Surrogate-model predictions

Crystal, Functional, Remark, Ideal work of separation [J/m^2]
I-42m Cu2WS4 (001)/Fm-3m LuN (100) interface, estimated r2SCAN+rVV10, -, 0.6
Fm-3m Rh (100)/I4/mmm MoSi2 (101) interface, estimated r2SCAN+rVV10, -, 5.11
P4/nmm ZrSiS(001) on P3121 Se(10-10), estimated r2SCAN+rVV10, this method failed a lab check: work of separation, 0.23
Cmcm SrSn (111)/Pnma Ni2Si (100) interface, estimated r2SCAN+rVV10, -, 2.2
Im-3m W (100)/Pm-3m LaPb3 (100) interface, estimated r2SCAN+rVV10, -, 2.8
interface between Cu3Au (111) and TiN (110), estimated r2SCAN+rVV10, "this method has passed no lab check, and failed one on pairs that react", 2.57
P6_3mc InN (11-20)/R-3 CaSnO3 (01-12) interface, estimated r2SCAN+rVV10, -, 2.4
P4/mmm MnAl (001)/P6_322 BaAl2O4 (0001) interface, estimated r2SCAN+rVV10, this method failed a lab check: work of separation, 1.57
Im-3m W (100)/P6_3/mmc V2AlC (0001) interface, estimated r2SCAN+rVV10, -, 5.33
P4/mmm CuAu (001)/Fm-3m Ni (110) interface, estimated r2SCAN+rVV10, -, 3.93
Zr(0001) on SrF2(110) (fluorite structure), estimated r2SCAN+rVV10, this method failed a lab check: a work of adhesion's change between two substrates, 0.89
I4/m Ti5Se4 (110)/P4/nmm LiOH (001) interface, estimated r2SCAN+rVV10, this method failed a lab check: work of separation, 0.52
Fd-3m HfW2 (100)/P4/nmm BiOF (001) interface, estimated r2SCAN+rVV10, this method failed a lab check: work of separation, 1.55
P4/mmm TiAl (110)/Cmcm V2B3 (010) interface, estimated r2SCAN+rVV10, -, 4.43
Im-3m Fe (110)/Cmcm HfTe5 (021) interface, estimated r2SCAN+rVV10, -, 1.77
interface between Ca (111) and PdCoO2 (01−12), estimated r2SCAN+rVV10, "this method has passed no lab check, and failed one on pairs that react", 2.64
Im-3m Nb (100)/I4_1md NbAs (001) interface, estimated r2SCAN+rVV10, -, 4.67
Fm-3m Ir(100) on R3c BiFeO3(11-20), estimated r2SCAN+rVV10, this method failed a lab check: work of separation, 2.42
Cmcm Hf3AlN (010)/Fm-3m RbCl (110) interface, estimated r2SCAN+rVV10, this method failed a lab check: work of separation, 0.77
P63/mmc Hf2S(0001) on P-31m Ta2N(0001), estimated r2SCAN+rVV10, -, 4.67
C2/m AlNbO4(001) on P63/mmc WS2(0001), estimated r2SCAN+rVV10, -, 0.34
I4/mcm Mo5Si3 (101)/Pmmn CrSBr (001) interface, estimated r2SCAN+rVV10, this method failed a lab check: work of separation, 0.65
Pmn2_1 Cu2HgSiSe4 (010)/Fm-3m SnTe (111) interface, estimated r2SCAN+rVV10, -, 0.32
Fm-3m Rh2P (110)/P6/mmm LaZn5 (0001) interface, estimated r2SCAN+rVV10, -, 2.97
I4/mmm SrGa4(112) on R-3c LaCuO3(01-12), estimated r2SCAN+rVV10, -, 3.48
interface between Ni (001) and ReB2 (11−20), estimated r2SCAN+rVV10, "this method has passed no lab check, and failed one on pairs that react", 4.89
Im-3m Ta (110)/P-3m1 SrMg2N2 (10-11) interface, estimated r2SCAN+rVV10, this method failed a lab check: work of separation, 1.4
P63/mmc Re(10-11) on Fm-3m CdF2(110), estimated r2SCAN+rVV10, this method failed a lab check: work of separation, 1.58
Pa-3 CuS2 (100)/Pm-3m NbRh3 (100) interface, estimated r2SCAN+rVV10, -, 3.12
Fd-3m HfMo2 (111)/I4_122 CdAs2 (100) interface, estimated r2SCAN+rVV10, this method failed a lab check: work of separation, 3.34
C2/m Sr2Ru3O10 (10-1)/C2/c Cu6Sn5 (001) interface, estimated r2SCAN+rVV10, -, 1.81
Pm-3m Rb3AuO (110)/Ia-3 Sc2O3 (110) interface, estimated r2SCAN+rVV10, -, 0.98